Within ML-hybrid DFT (HSE06), Ca3Fe3VSi2O14 in P1, triclinic is found to have a low-frequency dielectric constant of 16.4.
Within ML-DFT (r2SCAN), the (001) surface of Mg2ThZrO6 in Pmma is found to have an ionisation energy of 6.21 eV.
Within ML-r2SCAN, quasi-harmonic to first order, Y4HfN5 in P4mm is found to have a mean linear thermal expansion coefficient at room temperature from r2SCAN of 7.4 ppm/°C.
HfFe11Co4Ba32 in F-43m, cubic was studied in ML-DFT (r2SCAN), where its K0 equals 14.8 GPa.
TaVW6 in Cmmm, orthorhombic was studied in ML-DFT (r2SCAN), where its E_form equals -0.06 eV per atom.
Within ML-r2SCAN with HSE06's shift, melt-quenched amorphous Si–P–O–N (23.3 at.% Si, 10 at.% P, 57.4 at.% O and 9.3 at.% N) (remark: a learned potential made the glass; this method failed a lab check) is found to have an estimated band gap energy by the Tauc method of 6.34 eV.
Within ML-DFT (r2SCAN), Ti2Al2InCu2Pd in P1, triclinic is found to have a Drude plasma energy ħΩ_p of 2.52 eV.
Y4N3 in C2/m was studied in ML-DFT (r2SCAN), where its K0 equals 124 GPa.
Within ML-hybrid DFT (HSE06), C on As's site in InAlAs2 in I-42d (remark: further charges may be stable) is found to have a (0/−) CTL above the VBM of 0.03 eV.
Within ML-r2SCAN+rVV10, TiCl2 in bilayer form (remark: this method failed a lab check) is found to have an interlayer separation energy of 0.198 J/m².
Mn2GeSi in Amm2 was studied in ML-DFT (r2SCAN), where its room-temperature resistivity equals 36.2 uOhm cm.
BeBO3 in P21/c, monoclinic was studied in ML-r2SCAN, quasi-harmonic to first order, where its mean linear thermal expansion coefficient at room temperature from r2SCAN equals 0.7 ppm/°C.
amorphous Si42La34Sc24 oxide was studied in ML-DFT (r2SCAN) (remark: a learned potential made the glass), where its estimated electronic band gap taking tail states into account equals 4.45 eV.
Ba(ClO3)2·H2O in C2/c, monoclinic was studied in ML-DFT (r2SCAN), where its electronic part of the relative permittivity at the r²SCAN level equals 2.61.
Within ML-r2SCAN+U, Gd3VO7 in C2221, orthorhombic is found to have an E_form of -3.41 eV per atom.
melt-quenched amorphous Sc13.9Si12.1Zr9.6O64.3 was studied in ML-r2SCAN+rVV10 (remark: a learned potential made the glass), where its ΔEf equals -3.45 eV per atom.